Surrogate-model predictions for known or invented materials

According to ML-r²SCAN+U, FeO$_5$RbTi in C2/c has an electron effective mass m* of 1.75 m₀. According to ML-r²SCAN, AsNa$_4$Pu$_3$S$_8$ in R-3m has an electron effective mass m* of 15.2 m₀. According to ML-HSE06 with spin-orbit coupling where it matters, Cs$_2$In$_2$S$_6$Sn in P-3 has an electron effective mass m* of 0.44 m₀. At the ML-r²SCAN+U level, CaMnF6 in R32 shows an electron effective mass m* of 8.2 m₀. According to ML-r²SCAN, Zn24Cr7UN32 in Cm has an electron effective mass m* of 5.0 m₀. According to ML-r²SCAN, without spin-orbit coupling, over all directions, Li$_2$MgS$_4$Si in C2 has an electron effective mass m* of 0.58 m₀. At the ML-r²SCAN+rVV10 level, Br$_9$Nb$_3$Tl$_2$ in C2/m shows an electron effective mass m* of 8.2 m₀. At the ML-r²SCAN+rVV10 level, BiK$_4$Na$_2$P in P-6m2 shows an electron effective mass m* of 0.142 m₀. At the ML-HSE06 with spin-orbit coupling where it matters, over all directions level, O$_{14}$ScTi$_4$Y$_3$ in C2/c shows an electron effective mass m* of 1.88 m₀. According to ML-r²SCAN+rVV10, In$_2$Mn$_2$SSe$_2$ in P-1 has an electron effective mass m* of 0.67 m₀. According to ML-r²SCAN+U, Fr2RbCrF6 in Fm-3m has an electron effective mass m* of 5.5 m₀. At the ML-r²SCAN+U level, Ca$_2$Fe$_3$O$_9$ in P2$_1$/c shows an electron effective mass m* of 2.00 m₀. At the ML-r²SCAN+rVV10 level, K2In(HF2)Se2 in C2221 shows an electron effective mass m* of 0.36 m₀. According to ML-r²SCAN+rVV10, C$_{12}$H$_{17}$IO$_3$ in P2$_1$ has an electron effective mass m* of 7.2 m₀. According to ML-r²SCAN+rVV10, Cl$_{10}$F$_2$K$_3$NbRu in Fmmm has an electron effective mass m* of 14.6 m₀. At the ML-r²SCAN+rVV10 level, Na3Ga3As4 in Pnna shows an electron effective mass m* of 0.140 m₀. According to ML-r²SCAN, Tb2Sn2O7 in Fd-3m has an electron effective mass m* of 0.35 m₀. At the ML-r²SCAN level, KTlIn2Se4 in I422 shows an electron effective mass m* of 0.48 m₀. According to ML-r²SCAN, PbSeO3 in P21/c has an electron effective mass m* of 0.96 m₀. According to ML-r²SCAN, Sr3NbN3 in P63/m has an electron effective mass m* of 1.59 m₀. At the ML-r²SCAN+rVV10 level, GaHTe in Cm shows an electron effective mass m* of 0.37 m₀. According to ML-r²SCAN, Ba$_2$O$_8$Zr$_3$ in C2/m has an electron effective mass m* of 1.32 m₀. At the ML-r²SCAN level, Na$_7$O$_{49}$Ra$_{14}$Re$_7$Zr$_3$ in P2$_1$/c shows an electron effective mass m* of 3.5 m₀. According to ML-r²SCAN, AuLaTe$_2$ in Pnma has an electron effective mass m* of 0.63 m₀. According to ML-r²SCAN, without spin-orbit coupling, over all directions, LiRhS$_2$ in P-3m1 has an electron effective mass m* of 0.55 m₀. According to ML-r²SCAN, BaFeI$_4$O$_{12}$ in P1 has an electron effective mass m* of 4.2 m₀. At the ML-r²SCAN+U level, Cu$_4$Mo$_3$O$_{24}$Sr$_8$W in P2 shows an electron effective mass m* of 3.0 m₀. At the ML-r²SCAN+rVV10 level, Ag$_2$CaS$_4$Sn in I-42m shows an electron effective mass m* of 0.267 m₀. At the ML-r²SCAN+rVV10 level, triniobium octachloride in P-3m1 shows an electron effective mass m* of 7.7 m₀. At the ML-r²SCAN level, Pb2O(PO4)2 in P-1 shows an electron effective mass m* of 0.58 m₀. According to ML-r²SCAN+rVV10, Ba3Se2S in Immm has an electron effective mass m* of 0.42 m₀. According to ML-r²SCAN+rVV10, Cl$_4$Cu$_4$H$_6$N$_4$S$_4$ in P2$_1$/c has an electron effective mass m* of 8.4 m₀.